Estimates for ideal, clean interfaces

- cubic BaSnO<sub>3</sub> (100) covered by tetragonal Ti<sub>5</sub>Si<sub>4</sub> (001): ML-r2SCAN+rVV10 (remark: this method failed a lab check: work of separation) work of separation 2.8 J/m²
- monoclinic Y<sub>2</sub>Si<sub>2</sub>O<sub>7</sub> (010) covered by orthorhombic V<sub>2</sub>MoO<sub>8</sub> (010): ML-r2SCAN+rVV10 work of separation 1.13 J/m²
- Al (001)–CeO<sub>2</sub> (110) interface: ML-r2SCAN+rVV10 (remark: this method failed a lab check: a work of adhesion's change between two substrates) work of separation 1.69 J/m²
- cubic YMg (110) covered by monoclinic CoGe (001): ML-r2SCAN+rVV10 work of separation 3.28 J/m²
- P63/mmc Sc2O2S(0001) on Cmcm BaZnOS(110): ML-r2SCAN+rVV10 work of separation 1.1 J/m²
- P63/mmc RhTe(10-11) on P63/mcm Sc5Si3(0001): ML-r2SCAN+rVV10 work of separation 3.18 J/m²
- hexagonal MoTe<sub>2</sub> (0001) covered by monoclinic NbAs<sub>2</sub> (20-1): ML-r2SCAN+rVV10 (remark: this method failed a lab check: work of separation) work of separation 0.51 J/m²
- I-42d AgAlTe2(101) on P3121 BiPO4(10-10): ML-r2SCAN+rVV10 work of separation 0.76 J/m²
- cubic SrHg (110) covered by face-centered cubic Pt (110): ML-r2SCAN+rVV10 work of separation 3.56 J/m²
- tetragonal Ti<sub>5</sub>Si<sub>4</sub> (101) covered by cubic PtAl (100): ML-r2SCAN+rVV10 work of separation 3.07 J/m²
- orthorhombic HfSi (110) covered by cubic TaC (100): ML-r2SCAN+rVV10 work of separation 2.02 J/m²
- orthorhombic LiB<sub>3</sub>O<sub>5</sub> (100) covered by tetragonal Nb<sub>5</sub>Se<sub>4</sub> (110): ML-r2SCAN+rVV10 (remark: this method failed a lab check: work of separation) work of separation 0.84 J/m²